# Properties predicted by machine learning for materials that may not exist (not simulated directly)

Ag$_{2}$Ga$_{2}$Se$_{3}$Te (210) surface in C2, no. 5 by ML-r²SCAN => surface energy σ 0.35 J m-2
Zr6InSb in Pm-3, (111) surface by ML-r²SCAN => surface energy σ 1.58 J m-2